# ML estimates for possibly hypothetical materials (not simulated directly)

According to ML-r²SCAN, the (211) LiCuSn$_{4}$ surface (I422, No. 97) has a surface energy per unit area of 0.44 J m⁻².
At the ML-RPBE level, the (210) SrO surface (Fm-3m, No. 225) shows an adsorption energy of CO calculated with the RPBE functional of -0.61 eV.
At the ML-GGA-PBEsol level, Sc$_{3}$TaN$_{4}$ (Pm-3m, No. 221) shows a shear modulus G of 190 GPa.
According to an ML model of the study of a defect (r2SCAN+rVV10, against HSE06's band edges, with one trapped carrier's self-interaction removed), $\mathrm{Si_{S}}$ in Na$_{2}$InSbS$_{4}$ (I-4, No. 82) (remark: further charges may be stable) has a defect formation enthalpy at mid-gap E$_{F}$ under the growth conditions most favourable to the defect of 3.69 eV.
At the ML-r2SCAN+rVV10 level, amorphous Si65Ba15Y13B7 oxide (remark: a learned potential made the glass) shows a mass density ρ$_{m}$ of 3.27 g/cm3.
According to ML-r²SCAN, a-ZrO$_{2}$ with a Ta$_{3}$Ir overlayer (remark: a learned potential made the glass; this method failed a lab check) has an effective work function (EWF) of 3.95 eV.
According to ML-HSE, the (102) surface of GaVO4 (P42/mmc) (from the bulk band edges) has an IP of 8.97 eV.
According to ML-r²SCAN, Y$_{5}$Fe$_{4}$Bi$_{6}$I$_{5}$O$_{20}$ (R3, No. 146) (temperature: 300 K) has a k$_{L}$ (no isotope scattering) of 1.61 W/m·K.
At the ML-r²SCAN level, a dilute Mn solute in Pd (Fm-3m) shows an impurity solution energy relative to its pure element of -1.64 eV.
According to ML-r²SCAN, Sr2CaP2 (Cmc21) (remark: without LO-TO splitting) has a highest Γ-point phonon frequency of 298 1/cm.
At the ML-r²SCAN level, Ga7Ni3Te3Se (Imm2) shows an incompressibility of 63 GPa.
At the ML-r²SCAN level, the (201) surface of Na3PO4 (P213) shows an IP of 4.74 eV.
At the ML-r²SCAN level, the (101) Rb$_{3}$AsS$_{4}$ surface (Pnma, No. 62) shows an IP of 4.50 eV.
According to ML-r²SCAN, Gd$_{3}$(BO$_{3}$)$_{2}$F$_{3}$ (C2/c, No. 15) has a heat of formation of -3.56 eV atom⁻¹.
According to ML-r2SCAN+rVV10, the (10-17) surface of Bi2YS (R-3m) has a work function of 4.06 eV.
At the ML-HSE level, a-MgO–Al$_{2}$O$_{3}$ (95.3 mol% MgO, 4.7 mol% Al$_{2}$O$_{3}$) (remark: a learned potential made the glass) shows a predicted gap with tail states of 4.30 eV.